Neural-network predictions for possibly hypothetical materials:

GaAsP (50% P)/InGaP (62.5% In) grown on GaP0.9375Sb0.0625(001)
functional: ML-HSE06 + spin-orbit coupling
remark: this method failed a lab check
hole barrier from the first layer into the second: 0.11 eV

AlGaAs (81.25% Al)/AlAsP (18.75% P) grown on GaAs0.5P0.5(110)
functional: ML-HSE06 + spin-orbit coupling
remark: this method failed a lab check
hole barrier from the first layer into the second: 0.24 eV

GaAs0.375Sb0.625/In0.375Al0.3125Ga0.3125As on AlAs(001)
functional: ML-HSE06 + spin-orbit coupling
remark: this method failed a lab check
hole barrier from the first layer into the second: 0.82 eV

In0.125Al0.875As0.0625Sb0.9375/In0.125Al0.6875Ga0.1875Sb on InSb(001)
functional: ML-HSE06 + spin-orbit coupling
remark: this method failed a lab check
hole barrier from the first layer into the second: -0.08 eV